Machine-learning estimates, not calculations

Crystal	Functional	Remark	Work of separation [J/m²]
I-42d CuGaS2(110) on P-4m2 InGaSb2(112) [zincblende (110)]	ML-predicted r2SCAN+rVV10	-	0.4
I4/mmm BaO2 (001) deposited on I4/mmm K2UO4 (001)	ML-predicted r2SCAN+rVV10	-	0.35
P4/mmm BaNb7O9 (001) deposited on Pm-3m ThRh3 (111)	ML-predicted r2SCAN+rVV10	-	1.75
Amm2 BaTiO3 (010) deposited on Pnma Sb2Se3 (100)	ML-predicted r2SCAN+rVV10	-	0.53
I4/mcm Mo5Si3 (110) deposited on R-3m YOF (0001)	ML-predicted r2SCAN+rVV10	this method failed a lab check: work of separation	0.73
Pm-3m Cu3Au (111) deposited on P63/mmc Ru (0001)	ML-predicted r2SCAN+rVV10	-	4.14
I4/mmm Y2BiO2 (001) deposited on Pm-3m VIr3 (100)	ML-predicted r2SCAN+rVV10	-	3.86
Pmmn Cu3Al (100) deposited on P3121 GeO2 (10-11)	ML-predicted r2SCAN+rVV10	this method failed a lab check: work of separation	1.92